{"compound": "V2Si3Ga3", "space_group": "Immm", "method": "ML-r2SCAN", "shear modulus of elasticity [GPa]": 88}